ML-RPBE gives ordered In<sub>0.25</sub>Ga<sub>0.25</sub>Al<sub>0.5</sub>(103) (I4/mmm, #139) a RPBE-calculated chlorine adsorption energy ΔE_Cl* of -0.9 eV.

ML-r²SCAN predicts that the (102) surface of intermetallic DyNi₄Bi₃ (P4/mmm) has an E<sub>ads</sub> of CH<sub>3</sub> (r2SCAN) of 0.7 eV.

ML-RPBE predicts that La<sub>2</sub>Mg<sub>2</sub>Al<sub>5</sub>Zn<sub>3</sub>Pt<sub>5</sub>(111) (Cm, #8) has a RPBE-calculated oxygen adsorption energy ΔE_O* of -1.8 eV.

an ML model of the study of adsorption in HSE06 (starting from r2SCAN's structures) gives Te(111) (Fm-3m, #225) a hybrid-DFT (HSE06) adsorption energy for *H of 0.4 eV.